Surrogate-model predictions

NiB(010) grown on Na(111) / surrogate r2SCAN+rVV10 / ideal work of separation 1.38 J/m^2
Ti₂GaN(0001) grown on TaNi₂(110) / surrogate r2SCAN+rVV10 / ideal work of separation 5.02 J/m^2
Im-3m Ta(100) on Fm-3m Li2O(111) / surrogate r2SCAN+rVV10 (remark: this method failed a lab check: work of separation) / ideal work of separation 1.05 J/m^2
Nb(110) grown on Rb₂PtCl₆(111) / surrogate r2SCAN+rVV10 (remark: this method failed a lab check: work of separation) / ideal work of separation 2.06 J/m^2